Approximate values: calculated results with some random noise added.

Estimated electron barrier from the lower sheet into the upper for a MoTe2/Sb2Te3 heterobilayer (approximate r²SCAN+rVV10 with HSE06 band edges): 0.80 eV.
As for P for Si in plane 2 (site 1, with 4 Si as neighbours) at a contact of amorphous Ni0.50Si0.50 on Si, sample 3, the segregation energy from the bulk with approximate HSE06 + spin-orbit coupling comes out at about -1.05 eV.
Question: For the Si-for-Ga or Si-for-In substitution at the heterointerface of In0.5Ga0.5P on (001)-oriented GaAs (1.56×10¹⁴ cm⁻²), what is the partition energy (inside In0.5Ga0.5P less inside GaAs) in approximate r²SCAN? Answer: -0.3 eV.
Approximate HSE06 + spin-orbit coupling | InAs0.5P0.125Sb0.375/In0.5625Al0.4375As0.1875Sb0.8125 on InP0.375Sb0.625(001) (remark: a layer has next to no gap) | electron barrier from the first layer into the second | 0.82 eV
